Predictions of a model fitted to DFT for known or invented materials (not first-principles results).

Formula; Symmetry; Case; Functional; Remark; Result
glassy W0.5Al0.29La0.21O2.25; -; -; ML-r²SCAN+rVV10; a learned potential made the glass; E-modulus 52.7 GPa
glassy La0.58Si0.42O1.71; -; -; ML-r2SCAN meta-GGA; a learned potential made the glass; static dielectric constant 16.0
amorphous Ti96Hf4 oxynitride with 5% N; -; -; ML-r²SCAN+rVV10; a learned potential made the glass; formation energy E_f -3.21 eV atom⁻¹
Bi4CoScLa2; P2/m; -; ML-r²SCAN+rVV10; -; E_form -0.72 eV atom⁻¹
Sn2NiFe13Hf2; Pmn21; -; ML-DFT (PBEsol); -; shear modulus μ 73 GPa
InSb/AlAs0.4375P0.1875Sb0.375 heterojunction, (001) orientation, at the in-plane lattice constant of Al0.6875Ga0.3125As; -; -; ML-HSE06 + spin-orbit coupling; this method failed a lab check; valence band offset ΔEv (positive if lower in AlAs0.4375P0.1875Sb0.375) 1.39 eV
glassy Si0.57La0.2Al0.13P0.1O1.885; -; -; ML-r²SCAN+rVV10; a learned potential made the glass; formation energy E_f -3.12 eV atom⁻¹
In0.8125Ga0.1875P/In0.75Ga0.25As on InP(001); -; -; ML-HSE06 + spin-orbit coupling; this method failed a lab check; valence band offset ΔEv (positive if lower in In0.75Ga0.25As) -0.44 eV
RbPO3BH3; P21/c; temperature: 300 K; ML-r2SCAN meta-GGA; -; phonon thermal conductivity of the isotopically pure crystal 1.00 W m⁻¹ K⁻¹
Mo2KCl7; I41/amd; -; ML-r²SCAN+U+rVV10; -; shear modulus μ 9.7 GPa
PtGe2 on top of SiGe (110); -; -; ML-r2SCAN meta-GGA; -; areal energy density of the interface 0.72 J m⁻²
NH4Cd4(NH3)(PO4)3; P-1; -; ML-r2SCAN meta-GGA; -; electron effective mass m* 0.47 m₀
TiAl (101)/ZnAl2O4 (001); -; -; ML-r²SCAN+rVV10 with HSE06 band edges; -; Schottky barrier Φn 1.87 eV
BaSnTe2; P21/c; -; ML-HSE06 hybrid DFT; -; optical permittivity ε_opt 8.7
bilayer Mn2AsTe2; -; -; ML-r²SCAN+rVV10; this method failed a lab check; reversible work of separation per unit interface area 0.414 J m⁻²
PdAu3; Pnma; -; ML-r²SCAN+rVV10; -; E_form -0.05 eV atom⁻¹